Estimates from a network trained on simulations for real and hypothetical materials

At the ML-r2SCAN+rVV10 level, monoclinic Ra(BF4)2 in C2/m (evaluated at temperature T = 300 K) shows a kL (no isotope scattering) of 1.22 W m⁻¹ K⁻¹.
At the ML-r²SCAN level, rhombohedral HgGa4Sb4Te in R3m shows a mean κ_lat at 300 K with no phonon–isotope scattering (r2SCAN phonon BTE) of 3.4 W m⁻¹ K⁻¹.
At the ML-r²SCAN level, MgSbPO6 in P-31c (at 300 K) shows a kL (no isotope scattering) of 12.6 W m⁻¹ K⁻¹.
According to ML-r²SCAN, RbKWS4 in P63 has a mean κ_lat at 300 K with no phonon–isotope scattering (r2SCAN phonon BTE) of 0.37 W m⁻¹ K⁻¹.